Surrogate-model predictions

- bixbyite In2O3, Cu–Ga complex (CuIn–GaO): ML-estimated HSE06 association energy for (Cu_In-Ga_O)••• from Cu_In× + Ga_O••• (positive = bound) 4.1 eV
- Si, Co–H complex (Co_i–H_i): estimated HSE06 association energy for (Co_i-H_i)× from Co_i• + H_i′ (positive = bound) 1.27 eV
- β-Si3N4 [No. 176], Fe–Ge complex (FeSi–GeSi): estimated HSE06 association energy for p-type limit, E_F = E_v (positive = bound) 0 eV
- argutite (GeO2), Mn–Se complex (MnGe–SeO): estimated HSE06 association energy for (Mn_Ge-Se_O)•• from Mn_Ge• + Se_O• (positive = bound) 0.45 eV